{"formula": "MgIn2SnAs4", "sg": "I-42m", "case": "Ca on In's site, in the growth that favours it most", "xc": "ML-r2SCAN+rVV10 with HSE06 band edges", "remark": "further charges may be stable", "formation energy with Fermi level at valence band top (charge -1) [eV]": 2.20}
{"formula": "Sr3AlSb3", "sg": "No. 64", "case": "Ni replacing Al, in the growth limit that most favours this defect", "xc": "ML-r2SCAN+rVV10 with HSE06 band edges", "remark": "further charges may be stable", "formation energy with Fermi level at valence band top (charge -1) [eV]": 1.87}